Surrogate-model predictions

formula	case	functional	binding energy of the complex (neutral defects, positive if bound) [eV]
GaN	S-on-N substitution paired with an Y-on-Ga substitution	estimated HSE06	-0.15